Ca2Be2As2O [No. 33] was studied in ML-DFT (r2SCAN), where its vibrational free energy (600 K) equals -76 meV/atom.